Estimates, from a fitted model

For each compound: ML-estimated fundamental gap [electron-volts]; ML-estimated dielectric constant; ML-estimated volume per atom [Å³]; ML-estimated isotropic shear modulus [gigapascals]; ML-estimated Debye temperature [K]
barium lithium palladium sulfide BaLi2PdS4, 1.5, 11.8, 21.2, 20.9, 270
SrZnAs1.9P0.1O7, 4.5, 9.6, 13.20, 35.4, 370
Ba2In6Bi9Se21I7, 1.3, 35.6, 30.5, 14.6, 160
gold sulfide Au2S3, 1.3, 11.1, 21.8, 14.3, 160
lithium scandium telluride LiScTe2, 1.2, 21.6, 25.8, 23.2, 230
CaZrO0.59S2.41, 2.4, 34.6, 19.84, 41.1, 360
EuIn2Te4Mo3Se6, 0.60, 16.5, 26.0, 21.0, 180
cobalt nickel titanium oxide Co0.5Ni0.5TiO3, 2.3, 19.1, 10.25, 76, 560
RbEuYb0.9Cr0.1S3, 2.0, 10.9, 27.1, 23.4, 220
LaCl0.05I2.95, 3.4, 10.9, 38.6, 12.0, 140
Ge2Bi2Te4Se, 0.39, 147, 29.3, 20.3, 170
calcium tin bismuth telluride Ca3Sn0.39Bi2.61Te8, 0.43, 66, 32.9, 18.6, 180
orthorhombic strontium tin bismuth selenide Sr3Sn2.12Bi0.88Se8 (Pnma, No. 62), 1.2, 22.5, 28.7, 18.2, 200
BHS2, 4.3, 4.77, 17.39, 10.4, 290
KPrGeS4, 3.2, 11.5, 26.0, 14.6, 220
gallium copper sulfide Ga1.65Cu0.06S2.94, 2.7, 9.4, 21.9, 21.9, 290
Rb0.6Cs0.4HgSbSe3, 1.7, 17.8, 31.5, 10.0, 130
zirconium mercury iodide Zr0.97Hg0.03I3, 0.78, 7.9, 38.3, 8.6, 120
europium gallium aluminum telluride EuGa1.2Al0.8Te4, 1.4, 12.1, 32.2, 16.5, 170
hexagonal lanthanum praseodymium zinc phosphide La0.9Pr0.1Zn3P3 (P63/mmc, No. 194), 0.41, 23.5, 20.3, 42.1, 350
Ag2HgSn0.15Si0.85Te4, 0.8, 15.8, 30.4, 13.0, 150
H5Hg3C3NI7O, 2.1, 7.4, 25.1, 5.0, 110
trigonal BiS0.9O0.1I (P3m1, No. 156), 1.4, 43.1, 29.8, 12.6, 130
sodium tin telluride Na2SnTe3, 1.1, 16.1, 32.3, 7.7, 140
sodium bismuth lead oxide NaBi5PbO9, 2.6, 32.7, 17.07, 23.1, 210
NiSnN2, 1.1, 20.4, 11.12, 103, 470
Ca2CeOs0.92Ru0.08O6, 1.4, 19.6, 13.14, 58, 410
rubidium tin phosphide Rb3Sn0.06P0.94, 0.8, 11.0, 41.3, 5.2, 140
triclinic TiNiGeO5 (P-1, No. 2), 2.7, 14.9, 10.95, 74, 570
Pb0.9Ge0.1S, 0.8, 124, 26.1, 22.7, 190
Cd2H3ClO2.25S0.75, 3.5, 9.4, 14.07, 14.2, 230
BrH9PbC5O2S, 3.0, 7.2, 12.06, 6.9, 210